Properties predicted by machine learning for known or invented materials (not first-principles results)

Formula; Space group; Case; Method; Remark; Result
ScTiCo2(100); Fm-3m; -; ML-r²SCAN; -; surface energy 2.41 J/m^2
Al(111) on GeO2(101) (rutile structure); -; -; ML-r²SCAN+rVV10 with HSE06 band edges; -; n-type Schottky barrier 0.31 eV
In0.0625Al0.9375As/In0.1875Al0.8125As0.5625P0.4375 on InP(001); -; -; ML-HSE06 + SOC; this method failed a lab check; band offset VBM(In0.0625Al0.9375As) − VBM(In0.1875Al0.8125As0.5625P0.4375) 0.07 eV
amorphous (SiO2)0.521(BaO)0.277(ZrO2)0.138(Nb2O5)0.064; -; -; ML-r²SCAN with HSE06's shift; "a learned potential made the glass; this method failed a lab check"; estimated Tauc optical gap 4.89 eV
Pnma HfSi (001)/Pnma TiSi (001); -; -; ML-r²SCAN+rVV10; this method failed a lab check; work of separation 2.77 J/m^2
HfTi2O6; Cm; -; ML-r²SCAN; -; effective mass of electrons 3.9 m_0
Y6Al5Ga; Cmmm; -; ML-r²SCAN; -; ΔE_f -0.47 eV per atom
BiGeC2NH8S4; P21; -; ML-r²SCAN+rVV10; -; estimated electronic band gap 2.40 eV
Ga/3C-SiC (001) interface; -; -; ML-r²SCAN with HSE06 band edges; this method failed a lab check; n-type Schottky barrier 0.48 eV
CsSr2AgAs4Au3; P-4m2; -; ML-HSE06; -; estimated electronic band gap 0.00 eV
FeScSe3; Cmcm; -; ML-r²SCAN; -; effective mass (holes) 0.60 m_0
TiMoAl2Si2; Pmma; -; ML-r²SCAN; -; Drude plasma energy ħΩ_p 3.00 eV
Zn; P63/mmc; dilute solid solution of gallium; ML-r²SCAN; -; E_sol relative to the pure solute element 0.18 eV
Sr2InTaO6; Fm-3m; -; ML-r²SCANh; -; high-frequency dielectric constant 3.89
Ba4As2O; P-1; interstitial Ba; ML-r²SCAN+rVV10 with HSE06 band edges; further charges may be stable; transition level ε(0/+1) measured from the VBM 1.42 eV
amorphous Ge27As15Te25Si33; -; -; ML-r²SCAN+rVV10; a learned potential made the glass; density (d) 4.50 g/cm³